Sc4MgAl5 (P4/mmm) | ML-r2SCAN meta-GGA | stiffness coefficient c13 65 GPa
Zn₄PdV₂ (I4/mmm) | ML-r2SCAN meta-GGA | stiffness coefficient c13 96 GPa
MoY₂ (C2/m) | ML-r2SCAN meta-GGA | stiffness coefficient c13 35 GPa
Au₂PtIrAg₂Ni₂Al₄ (P6̄m2) | ML-r2SCAN meta-GGA | stiffness coefficient c13 107 GPa
Cd₂BO₃F (Pnma) | ML-r2SCAN meta-GGA | stiffness coefficient c13 89 GPa
Ga₃Au₄AgLa₂ (P6₃/mmc) | ML-r2SCAN meta-GGA | stiffness coefficient c13 80 GPa
NiV₂ (I4/mcm) | ML-r2SCAN meta-GGA | stiffness coefficient c13 131 GPa
Rb3V2F7 (I4/mmm) | ML-r2SCAN+U | stiffness coefficient c13 32 GPa
GeHfZn6 (P4/mmm) | ML-r2SCAN meta-GGA | stiffness coefficient c13 79 GPa
Cu₇Ga₉In₆Y₁₀ (Pmm2) | ML-r2SCAN meta-GGA | stiffness coefficient c13 51 GPa
Mn₄BC₂As (P2/m) | ML-r2SCAN meta-GGA | stiffness coefficient c13 97 GPa
Mg2Rh9Zn (P4/mmm) | ML-r2SCAN meta-GGA | stiffness coefficient c13 168 GPa
Ni₂GeSe₃ (Imm2) | ML-r2SCAN meta-GGA | stiffness coefficient c13 60 GPa
Bi₂Te₂S (Immm) | ML-r2SCAN+rVV10 | stiffness coefficient c13 18 GPa
Rh₂Al₁₀Zr₃YLa₆ (C2/m) | ML-r2SCAN meta-GGA | stiffness coefficient c13 44 GPa
Ba2IrZnSi6 (P4/mmm) | ML-r2SCAN meta-GGA | stiffness coefficient c13 44 GPa
Yb2Pt7Al12 (P-6) | ML-r2SCAN meta-GGA | stiffness coefficient c13 107 GPa
RuNi2Rh (P4/mmm) | ML-r2SCAN meta-GGA | stiffness coefficient c13 201 GPa
La₆Ga₉Ge₂Ir₇Pd₃ (P4/mmm) | ML-r2SCAN meta-GGA | stiffness coefficient c13 100 GPa
Mg12Ga8Sb24Pd9Au3 (Amm2) | ML-r2SCAN meta-GGA | stiffness coefficient c13 52 GPa
Al2NiIrRh4 (Imm2) | ML-r2SCAN meta-GGA | stiffness coefficient c13 181 GPa
Sc₂ZnO₄ (Cm) | ML-r2SCAN+U | stiffness coefficient c13 115 GPa
CuRuBa₄ (P2/m) | ML-r2SCAN+rVV10 | stiffness coefficient c13 6 GPa
CuGeSbO₆ (P4₂nm) | ML-r2SCAN+U | stiffness coefficient c13 146 GPa